Q: What does ML-r2SCAN+rVV10 give for monoclinic PdPtSe$_{4}$ (311) (C2/m, No. 12)?
A: The work function is 5.38 eV.

Q: What does ML-DFT-HSE06 give for Pb3IrB4O4 (P4/mbm)?
A: The estimated bandgap energy is 0.00 eV.

Q: What does ML-r2SCAN+rVV10 with HSE06 band edges give for Au(001) on ThO2(110) (fluorite structure)?
A: The E$_{c}$ − E$_{F}$ at the interface is 4.01 eV.

Q: What does ML-r2SCAN+rVV10 with HSE06 band edges give for a cubic Mo$_{3}$Si(110)/monoclinic Y$_{2}$Si$_{2}$O$_{7}$(010) stack (remark: this method failed a lab check)?
A: The E$_{c}$ − E$_{F}$ at the interface is 2.12 eV.

Q: What does ML-DFT-r2SCAN give for Mn solute in Mo at 600 K?
A: The free energy of grain boundary segregation is -0.39 eV.

Q: What does an ML model of a dielectric-dependent hybrid + spin-orbit coupling give for the YScO$_{3}$/NaSbO$_{3}$ heterojunction (substrate: LaInO$_{3}$(001)) (remark: this method failed a lab check)?
A: The conduction-band edge of NaSbO$_{3}$ above that of YScO$_{3}$ is -4.04 eV.

Q: What does ML-r2SCAN0 give for triclinic K$_{3}$ReO$_{5}$ (P-1, No. 2)?
A: The static relative permittivity is 6.6.

Q: What does ML-r2SCAN with HSE06 band edges give for interstitial Be in orthorhombic KBeCrS$_{3}$ (Cmcm, No. 63) (Δμ at the growth limit of lowest defect ΔH$_{f}$) (remark: further charges may be stable)?
A: The midgap formation energy is 2.09 eV.

Q: What does ML-DFT-r2SCAN give for amorphous Si$_{29}$Sc$_{4.8}$Al$_{2.9}$O$_{50.6}$N$_{12.7}$ (remark: a learned potential made the glass)?
A: The estimated E$_{g}$ (with band tails) is 3.44 eV.

Task: estimate the ML-DFT-r2SCAN result for cubic Cu$_{2}$VGe (Fm-3m, No. 225).
Answer: plasma energy ħω_p 3.21 eV

Task: estimate the ML-DFT-r2SCAN result for AlLu deposited on a-HfO$_{2}$ (remark: a learned potential made the glass; this method failed a lab check).
Answer: gate electrode EWF 3.35 eV

Task: estimate the ML-r2SCAN with HSE06 band edges result for a Tl monovacancy in trigonal TlTa$_{3}$O$_{6}$(SeO$_{3}$)$_{2}$ (P-3m1, No. 164) (Δμ at the growth limit of lowest defect ΔH$_{f}$) (remark: further charges may be stable).
Answer: midgap formation energy 0.58 eV

Q: What does ML-r2SCAN+rVV10 give for amorphous Si$_{35.8}$Al$_{4.4}$O$_{22.7}$N$_{37}$ (remark: a learned potential made the glass)?
A: The density is 2.88 g/cm³.

Q: What does ML-DFT-r2SCAN give for orthorhombic Ti$_{5}$Al$_{2}$Sn (Fmmm, No. 69)?
A: The shear modulus G is 64 GPa.

Task: estimate the ML-DFT-r2SCAN result for triclinic Dy$_{2}$Ge$_{3}$O$_{9}$ (P-1, No. 2).
Answer: CBM effective mass 0.42 m₀

Task: estimate the ML-DFT-r2SCAN result for orthorhombic CaMgGe$_{2}$ (Pnma, No. 62).
Answer: plasma energy ħω_p 2.58 eV